Estimates from a network trained on simulations for real and hypothetical materials (not simulated directly)

| Compound | Theory | Interface energy [J/m²] |
|---|---|---|
| WGe$_2$ on a CdS (10-10) substrate | ML-DFT-r2SCAN | 1.30 |
| Hf5Si3 on BAs(001) | ML-DFT-r2SCAN | 0.84 |